Machine-learning estimates, not calculations

When the L21 Co2FeAl(110)/orthorhombic CoGe2(201) interface is calculated with surrogate r²SCAN+rVV10, the work of separation per unit area is 3.67 J/m2. When P63/mmc MnBi(10-10) on P3m1 CuScS2(11-20) is calculated with surrogate r²SCAN+rVV10 (remark: this method failed a lab check: work of separation), the work of separation per unit area is 0.68 J/m2. When the cubic PdCu3(100)/cubic Nb3Ge(100) interface is calculated with surrogate r²SCAN+rVV10, the work of separation per unit area is 3.91 J/m2. We ran surrogate r²SCAN+rVV10 on the orthorhombic Cr3C2(100)/antiperovskite Ti3AlN(100) interface and found that its work of separation per unit area is 4.56 J/m2.